Surrogate-model predictions

Task: estimate the ML-HSE06 hybrid DFT result for a defect pair of a Cu interstitial defect and a substitutional Cl impurity at the O site in α-Al2O3 [R-3c, no. 167].
Answer: binding energy Eb (Fermi level at the valence band maximum, energy cost of separating the pair) -0.77 eV

Q: What does ML-HSE06 hybrid DFT give for a defect pair of a substitutional Mn impurity at the Hf site and a substitutional Ag impurity at the Hf site in o-HfO2 [Pca21, no. 29]?
A: The binding energy Eb (Ag_Hf′′′ + Mn_Hf′′ → (Ag_Hf-Mn_Hf)′′′′′, energy cost of separating the pair) is -0.74 eV.

Task: estimate the estimated HSE06 hybrid DFT result for a defect pair of a Na interstitial defect and a substitutional Mo impurity at the Si site in β-SiC.
Answer: binding energy Eb (Mo_Si^{•} + Na_i^{•} → (Mo_Si-Na_i)^{••}, energy cost of separating the pair) -0.19 eV

Q: What does estimated HSE06 hybrid DFT give for S on N's site next to Y on Ga's site in wurtzite GaN [P63mc]?
A: The binding energy Eb (Fermi level at the valence band maximum, energy cost of separating the pair) is -0.15 eV.

Q: What does estimated HSE06 hybrid DFT give for In on Si's site next to Zn on Si's site in diamond cubic Si [Fd-3m]?
A: The binding energy Eb (In_Si^{×} + Zn_Si^{•} → (In_Si-Zn_Si)^{•}, energy cost of separating the pair) is 1.47 eV.